# Output of a DFT surrogate (not simulated directly)

With ML-r²SCAN+U and HSE06, we obtain for CrGa₂InO₆ (space group I4̄2m) a static permittivity of 12.3. With ML-r²SCAN+U and HSE06, we obtain for Ag₂F₁₆Fe₃Tl (space group Pnn2) a static permittivity of 7.7. With ML-r²SCAN+U and HSE06, we obtain for Fe₂MnO₁₂Sm₄Sn (space group P2₁/c) a static permittivity of 21.2. With ML-r²SCAN and r²SCAN+rVV10, we obtain for rubidium tetrabromoaurate (space group Pnna) a static permittivity of 5.99. With ML-r²SCAN, we obtain for yttrium oxysulfide (space group P3̄m1) a static permittivity of 12.8. With ML-r²SCAN+U and HSE06, we obtain for V3S2(LaS3) (space group Pbam) a static permittivity of 20.9. With ML-r²SCAN, we obtain for AsBO₄ (space group I4₁/amd) a static permittivity of 8.6. With ML-r²SCAN, we obtain for Cd₃Cu₆Ga₄Se₁₉Si₅Te₃ (space group P2₁/c) a static permittivity of 10.2. Calculations on Hf2GeO6 (space group P21/c) with ML-HSE06 yield a static permittivity of 16.8. Calculations on N₄Nd₂SrZr (space group Fmm2) with ML-r²SCAN yield a static permittivity of 35.3. Calculations on Mg3Sc4Zn3O12 (space group P63/mmc) with ML-r²SCANh yield a static permittivity of 12.6. With ML-r²SCAN, we obtain for Ra2AuCl2O2F2 (space group C2/m) a static permittivity of 9.2. Calculations on Ca₁₀Cr₄O₂₅P₂ (space group P1) with ML-PBEsol+U yield a static permittivity of 13.6. Calculations on MgNa₂Si (space group P4̄3m) with ML-r²SCAN yield a static permittivity of 31.1. Calculations on Cu₂LuO₄ (space group I4₁/a) with ML-HSE06 yield a static permittivity of 11.8. With ML-r²SCANh, we obtain for Al2TeS2 (space group Cc) a static permittivity of 8.1.